Learned estimates of DFT results for possibly hypothetical materials (not calculations)

Calculations on the BeAu/GaN(0001̄) metal-semiconductor junction with ML-r2SCAN with HSE06 band edges (remark: this method failed a lab check) yield an electron barrier height of 1.35 eV.

Calculations on Bi vacancy in Li4SrBi2 (R-3m) with ML-r2SCAN+rVV10 with HSE06 band edges (remark: further charges may be stable) yield a (+1/0) defect level above the top of the valence band of 0.84 eV.